# Output of a DFT surrogate

crystal, space group, system, functional, remark, result
crystalline Ca3NiN4 gate electrode on ZrO2, -, -, ML-DFT (r2SCAN), a learned potential made the glass, unrelaxed work of separation 2.53 J/m²
lithium titanium phosphide (Li8TiP4), "P42mc, no. 105", -, ML-DFT (r2SCAN), -, mean electron effective mass 1.30 m_e
BL AgSe, -, -, ML-r2SCAN+rVV10, this method failed a lab check, work of separation 0.383 J/m²
Al(Cd) alloy at 800 K, -, -, ML-DFT (r2SCAN), -, free energy of segregation to grain boundaries -0.37 eV
C2/m TaSb2 (001)/Pmn21 Cu2HgSiSe4 (110) contact, -, -, ML-r2SCAN+rVV10 with HSE06 band edges, this method failed a lab check, electron barrier 0.23 eV
NbW2Re, Immm, (101) surface, ML-DFT (r2SCAN), -, surface energy 3.57 J/m2
"C2/c Cu6Sn5 (100)/F-43m GaAs (110), fit 4", -, -, ML-r2SCAN+rVV10, this method failed a lab check, work of separation 1.07 J/m²
actinium(III) chloride (AcCl3), "P63/m, no. 176", "Te incorporated on the Cl sublattice, optimal growth conditions for forming the defect", ML-r2SCAN+rVV10 with HSE06 band edges, further charges may be stable, formation energy with Fermi level in mid gap 1.31 eV
Ru2Si on InP(001), -, -, ML-DFT (r2SCAN), -, interface energy 0.71 J/m²
CuTlAsSe3, "R-3, no. 148", -, ML-r2SCAN+rVV10, -, formation energy -0.22 eV/atom
Ru, P63/mmc, dilute Se solute, ML-DFT (r2SCAN), -, heat of solution from its element 1.92 eV
AuPd2Cu2Zn6Ta, "Cm, no. 8", -, ML-DFT (r2SCAN), -, shear modulus 46.6 GPa
Ag8Zn2Sr3Ba3Te6F12, "R3, no. 146", "antisite Ba on the Sr sublattice, optimal growth conditions for forming the defect", ML-r2SCAN with HSE06 band edges, further charges may be stable, formation energy with Fermi level in mid gap 0.00 eV
Cu8Ga6In3Mg2Li5, "P3m1, no. 156", -, ML-DFT (r2SCAN), -, estimated band gap 0.00 eV
NaPd3Ge2, Imma, -, ML-DFT (r2SCAN), -, plasma frequency 3.42 eV
barium yttrium silver sulfide (Ba2YAg5S6), "C2/m, no. 12", "(010) slab, from the bulk band edges", ML-hybrid DFT (HSE06), -, ionization energy 4.99 eV